Surrogate-model predictions.

Formula	Space group	Case	Functional	Remark	Result
FePrGe2O7	#14	-	ML-r2SCAN+U	without LO-TO splitting	top optical phonon 871 cm-1
Sb	#166	Cu in dilute solid solution	ML-r2SCAN+rVV10	-	heat of solution from its element 1.1 eV
monolayer PtS2 on Td-MoTe2	-	-	ML-r2SCAN+rVV10 with HSE06 band edges	this method failed a lab check	electron barrier 0.7 eV
Ti host with La solute at T = 550 K	-	-	ML-DFT-r2SCAN	-	free energy of segregation to grain boundaries -0.4 eV
Co2KP2	#139	-	ML-DFT-r2SCAN	-	bulk modulus 62 GPa
R-3m PdCoO2(01-15) on Ia-3 In2O3(100)	-	-	ML-r2SCAN+rVV10	this method failed a lab check	work of separation 2.0 J/m²
film of SrGa4O7(100) [C2/c] on MgB4(100) [Pnma]	-	-	ML-r2SCAN+rVV10 with HSE06 band edges	-	valence offset (film less substrate) -4.1 eV
KrF2	#136	-	ML-DFT-r2SCAN	-	energy of formation -0.2 eV/atom